CaCrIrO6 (P-31c)
functional: ML-r2SCAN meta-GGA
valence-band hole effective mass: 3.9 m_e

ScRh3 on O-terminated diamond(001)
functional: ML-r2SCAN with HSE06 band edges
remark: this method failed a lab check
Schottky barrier height for electrons: 3.61 eV

Cd3MgTe4 (P-43m)
functional: ML-G0W0 with spin-orbit coupling
estimated E_gap: 2.09 eV

Ba3SrZr4O12 (P42/nmc)
functional: ML-HSE06 hybrid DFT
remark: without LO-TO splitting
highest optical phonon frequency at Γ: 812 cm-1

(13-2)-oriented KTlSiSe3 surface (C2/m), from the bulk band edges
functional: ML-r2SCAN meta-GGA
E_vac − E_VBM: 4.88 eV

a-HfO2 covered by Ru3Mg
functional: ML-r2SCAN meta-GGA
remark: a learned potential made the glass; this method failed a lab check
effective gate work function φm,eff: 3.62 eV

Cd4Hg4TeSe6S (P-6m2)
functional: ML-r2SCAN meta-GGA
B0: 49.6 GPa

R-3 ZnGeO3(0001) on Fm-3m Mg2Si(110)
functional: ML-r2SCAN+rVV10 with HSE06 band edges
valence band offset (ZnGeO3 relative to Mg2Si): -4.03 eV

Ca4Mg6SeS9 (C2/m), 300 K
functional: ML-r2SCAN meta-GGA
isotopically pure κph: 5.3 W m-1 K-1

Eu/3C-SiC(001) contact
functional: ML-r2SCAN with HSE06 band edges
remark: this method failed a lab check
Schottky barrier height for electrons: 0.48 eV

(10-10)-oriented Ti2AuC MAX phase surface
functional: ML-r2SCAN meta-GGA
workfunction: 4.10 eV

Pb2LaCl2F5 (Cmcm)
functional: ML-r2SCAN+rVV10
electron effective mass: 0.83 m_e

Ag2SiO3 (P212121)
functional: ML-DFT (PBEsol)
ΔEf: -1.42 eV/atom

tetragonal BaNb7O9(001)/cubic La2Hf2O7(110)
functional: ML-r2SCAN+rVV10 with HSE06 band edges
remark: this method failed a lab check
Schottky barrier height for electrons: 1.88 eV

Ba8Si3GeTe10Se6 (R3m)
functional: ML-HSE06 hybrid DFT
ε_inf: 6.03

Pt3Sn(111) on matlockite-type LaOBr(001)
functional: ML-r2SCAN+rVV10 with HSE06 band edges
Schottky barrier height for electrons: 2.14 eV

Ga(010) on fluorite-type PbF2(111)
functional: ML-r2SCAN+rVV10
remark: this method failed a lab check
interfacial cleavage energy: 0.53 J m⁻²

amorphous (Zr0.87Hf0.08Ge0.05)O2
functional: ML-r2SCAN+rVV10
remark: a learned potential made the glass
Young modulus: 139 GPa

(0001)-oriented SnBr2 surface (P-3m1)
functional: ML-r2SCAN+rVV10
E_vac − E_VBM: 6.28 eV

Mn7RuS16 (Cmmm)
functional: ML-r2SCAN+U
estimated E_gap: 0.00 eV

bilayer PdO2
functional: ML-r2SCAN+rVV10
remark: this method failed a lab check
reversible work of separation per unit interface area: 0.384 J m⁻²

AlIr3 (P-31m), Al_i diffusion, path: the easiest
functional: ML-r2SCAN on a learned potential's paths
migration barrier: 0.85 eV

YRuGaH (P4/nmm)
functional: ML-r2SCAN, from the Fermi surface
average unscreened plasma frequency: 3.80 eV

Gd3Nb2Mn2 (I4/mmm)
functional: ML-r2SCAN meta-GGA
plasma energy: 2.82 eV